A fitted model's guesses for materials that may not exist

[ML-HSE06+SOC] junction between SiGe (Ge fraction 0.21875) and InGaAs (In fraction 0.125) on ZnTe(001) (remark: this method failed a lab check): barrier height for holes going from Si0.78125Ge0.21875 to In0.125Ga0.875As = 0.09 eV
[ML-HSE06+SOC] junction between ZnCdSe (Zn fraction 0.1875) and InAs on InP(001) (remark: this method failed a lab check): barrier height for holes going from Zn0.1875Cd0.8125Se to InAs = -0.88 eV
[ML-HSE06+SOC] junction between InAsSb (Sb fraction 0.125) and InAsP (P fraction 0.75) on InP(110) (remark: this method failed a lab check): barrier height for holes going from InAs0.875Sb0.125 to InAs0.25P0.75 = 0.65 eV
[ML-HSE06+SOC] junction between AlGaP (Al fraction 0.8125) and GaAsP (P fraction 0.8125) on GaAs(001) (remark: this method failed a lab check): barrier height for holes going from Al0.8125Ga0.1875P to GaAs0.1875P0.8125 = -0.57 eV
[ML-HSE06+SOC] junction between AlGaAs (Al fraction 0.375) and InAsP (P fraction 0.75) on GaAs(001) (remark: this method failed a lab check): barrier height for holes going from Al0.375Ga0.625As to InAs0.25P0.75 = -0.10 eV
[ML-HSE06+SOC] junction between AlGaAs (Al fraction 0.0625) and Al0.75Ga0.25As0.875P0.125 on GaAs(001) (remark: this method failed a lab check): barrier height for holes going from Al0.0625Ga0.9375As to Al0.75Ga0.25As0.875P0.125 = 0.45 eV
[ML-HSE06+SOC] junction between In0.0625Al0.9375As0.5625Sb0.4375 and InAlAs (In fraction 0.4375) on InP(001) (remark: this method failed a lab check): barrier height for holes going from In0.0625Al0.9375As0.5625Sb0.4375 to In0.4375Al0.5625As = 0.28 eV
[ML-HSE06+SOC] junction between AlP and ZnMgSe (Zn fraction 0.1875) on MgS0.5Se0.5(110) (remark: this method failed a lab check): barrier height for holes going from AlP to Zn0.1875Mg0.8125Se = 0.99 eV
[ML-HSE06+SOC] junction between InAlAs (In fraction 0.75) and ZnMgTe (Zn fraction 0.625) on InAs(001) (remark: this method failed a lab check): barrier height for holes going from In0.75Al0.25As to Zn0.625Mg0.375Te = 0.24 eV
[ML-HSE06+SOC] junction between AlGaP (Al fraction 0.1875) and AlGaP (Al fraction 0.5625) on GaP(001) (remark: this method failed a lab check): barrier height for holes going from Al0.1875Ga0.8125P to Al0.5625Ga0.4375P = 0.22 eV
[ML-HSE06+SOC] junction between InGaP (In fraction 0.8125) and MgSTe (Te fraction 0.4375) on GaSb(001) (remark: this method failed a lab check): barrier height for holes going from In0.8125Ga0.1875P to MgS0.5625Te0.4375 = 0.70 eV
[ML-HSE06+SOC] junction between In0.4375Ga0.5625As0.0625P0.9375 and AlP on AlAs(110) (remark: this method failed a lab check): barrier height for holes going from In0.4375Ga0.5625As0.0625P0.9375 to AlP = 0.48 eV
[ML-HSE06+SOC] junction between In0.4375Al0.5625As0.625Sb0.375 and In0.125Al0.875As0.25Sb0.75 on InP(001) (remark: this method failed a lab check): barrier height for holes going from In0.4375Al0.5625As0.625Sb0.375 to In0.125Al0.875As0.25Sb0.75 = -0.14 eV
[ML-HSE06+SOC] junction between Al0.625Ga0.375As0.5P0.375Sb0.125 and MgSTe (Te fraction 0.125) on GaAs(001) (remark: this method failed a lab check): barrier height for holes going from Al0.625Ga0.375As0.5P0.375Sb0.125 to MgS0.875Te0.125 = 1.50 eV
[ML-HSE06+SOC] junction between ZnSe and ZnSeTe (Te fraction 0.125) on Zn0.3125Mg0.6875S(001) (remark: this method failed a lab check): barrier height for holes going from ZnSe to ZnSe0.875Te0.125 = -0.30 eV
[ML-HSE06+SOC] In0.625Ga0.375As0.6875P0.3125/GaAs0.5625Sb0.4375 on GaAs0.5Sb0.5(001) (remark: this method failed a lab check): barrier height for holes going from In0.625Ga0.375As0.6875P0.3125 to GaAs0.5625Sb0.4375 = -0.43 eV
[ML-HSE06+SOC] junction between In0.625Al0.3125Ga0.0625As and InAs on InAs(001) (remark: this method failed a lab check): barrier height for holes going from In0.625Al0.3125Ga0.0625As to InAs = -0.04 eV
[ML-HSE06+SOC] junction between GaAsSb (Sb fraction 0.0625) and Al0.375Ga0.625As0.9375Sb0.0625 on GaAs(001) (remark: this method failed a lab check): barrier height for holes going from GaAs0.9375Sb0.0625 to Al0.375Ga0.625As0.9375Sb0.0625 = 0.20 eV
[ML-HSE06+SOC] junction between In0.25Ga0.75As0.0625Sb0.9375 and AlSb on InAs0.0625P0.9375(110) (remark: this method failed a lab check): barrier height for holes going from In0.25Ga0.75As0.0625Sb0.9375 to AlSb = 0.50 eV
[ML-HSE06+SOC] junction between In0.125Ga0.875As0.125Sb0.875 and AlSb on In0.25Al0.75Sb(001) (remark: this method failed a lab check): barrier height for holes going from In0.125Ga0.875As0.125Sb0.875 to AlSb = 0.47 eV
[ML-HSE06+SOC] junction between InGaN (In fraction 0.25) and AlGaN (Al fraction 0.125) on GaN(10−10) (remark: this method failed a lab check): barrier height for holes going from In0.25Ga0.75N to Al0.125Ga0.875N = 0.31 eV
[ML-HSE06+SOC] In0.625Al0.1875Ga0.1875As/CdTe on CdTe(001) (remark: this method failed a lab check): barrier height for holes going from In0.625Al0.1875Ga0.1875As to CdTe = 0.37 eV
[ML-HSE06+SOC] junction between AlGaP (Al fraction 0.3125) and SiGe (Ge fraction 0.3125) on GaAs(110) (remark: this method failed a lab check): barrier height for holes going from Al0.3125Ga0.6875P to Si0.6875Ge0.3125 = -0.60 eV
[ML-HSE06+SOC] junction between GeSn (Sn fraction 0.125) and SiGe (Ge fraction 0.75) on Si0.95Ge0.05(001) (remark: this method failed a lab check): barrier height for holes going from Ge0.875Sn0.125 to Si0.25Ge0.75 = 0.53 eV
[ML-HSE06+SOC] junction between AlGaN (Al fraction 0.625) and In0.25Al0.6875Ga0.0625N on GaN(0001) (remark: this method failed a lab check): barrier height for holes going from Al0.625Ga0.375N to In0.25Al0.6875Ga0.0625N = -0.22 eV
[ML-HSE06+SOC] junction between GaSb and Al0.25Ga0.75As0.375P0.625 on GaAs(001) (remark: this method failed a lab check): barrier height for holes going from GaSb to Al0.25Ga0.75As0.375P0.625 = 1.44 eV
[ML-HSE06+SOC] junction between InGaAs (In fraction 0.25) and In0.3125Ga0.6875As0.9375P0.0625 on GaAs0.4375P0.5625(001) (remark: this method failed a lab check): barrier height for holes going from In0.25Ga0.75As to In0.3125Ga0.6875As0.9375P0.0625 = 0.01 eV
[ML-HSE06+SOC] junction between Si0.09375Ge0.8125Sn0.09375 and SiGe (Ge fraction 0.65625) on Ge(110) (remark: this method failed a lab check): barrier height for holes going from Si0.09375Ge0.8125Sn0.09375 to Si0.34375Ge0.65625 = 0.34 eV
[ML-HSE06+SOC] junction between GaN and In0.125Al0.25Ga0.625N on GaN(10−10) (remark: this method failed a lab check): barrier height for holes going from GaN to In0.125Al0.25Ga0.625N = 0.04 eV
[ML-HSE06+SOC] junction between Al0.125Ga0.875As0.9375P0.0625 and AlSb on GaAs(001) (remark: this method failed a lab check): barrier height for holes going from Al0.125Ga0.875As0.9375P0.0625 to AlSb = -0.80 eV
[ML-HSE06+SOC] junction between In0.1875Al0.8125As0.75P0.25 and GaAsP (P fraction 0.125) on AlAs(001) (remark: this method failed a lab check): barrier height for holes going from In0.1875Al0.8125As0.75P0.25 to GaAs0.875P0.125 = -0.51 eV
[ML-HSE06+SOC] Al0.1875Ga0.8125As0.4375Sb0.5625/AlAs0.125Sb0.875 on InP(110) (remark: this method failed a lab check): barrier height for holes going from Al0.1875Ga0.8125As0.4375Sb0.5625 to AlAs0.125Sb0.875 = 0.01 eV